| Compound | Method | Remark | Metal gate effective work function [eV] |
|---|---|---|---|
| crystalline NbTaN2 on amorphous SiO2 | ML-r²SCAN | a learned potential made the glass; this method failed a lab check | 4.73 |
| crystalline Hf3RuN4 on amorphous Al2O3 | ML-r²SCAN | a learned potential made the glass; this method failed a lab check | 4.92 |